Estimates, from a fitted model

# ML-estimated electron effective mass [m₀]; ML-estimated Young modulus [GPa]; ML-estimated highest optical mode frequency [cm⁻¹]; ML-estimated thermal expansion coefficient α [10⁻⁶ K⁻¹]; ML-estimated ion-clamped dielectric constant
Cd1.15In1.7Sn0.105Ge0.045O4, 0.223 130 658 8.3 4.09
Pb0.9Sr0.1Se, 0.067 66 68.8 19.6 20.0
Na$_{3}$TlHgPS$_{6}$, 0.497 30 562 22.7 4.87
PrDy$_{2.96}$Tm$_{0.04}$O$_{6}$, 0.60 170 618 8.8 3.86
InSb$_{0.88}$As$_{0.12}$, 0.0151 57 201 5.1 15.0
Sr$_{0.96}$La$_{0.04}$SnO$_{3}$, 0.377 210 751 8.8 3.82
SrGe$_{7}$Sb$_{10}$, 0.178 50 228 13.6 19.7
Ga$_{0.97}$Fe$_{0.03}$Br$_{3}$, 2.73 14 297 25.5 3.45
NaSrClF2, 0.53 58 363 27.3 2.28
Ti$_{0.07}$W$_{0.93}$S$_{2}$, 0.74 100 459 7.2 11.6
Cd$_{0.29}$Zn$_{0.71}$O, 0.196 100 565 4.1 4.08
Sb$_{8}$Hg$_{9}$Se$_{21}$, 0.288 34 226 19.5 11.9
Pb0.96Mn0.04S, 0.118 70 85.7 20.0 16.7
AgPH$_{4}$O$_{5}$, 0.63 31 3099 21.2 2.56
CuSb0.97As0.03S2 (Pnma), 0.54 67 342 12.0 11.7
Cd$_{1.45}$In$_{1.1}$Sn$_{0.4275}$Zr$_{0.0225}$O$_{4}$, 0.201 140 651 9.5 4.20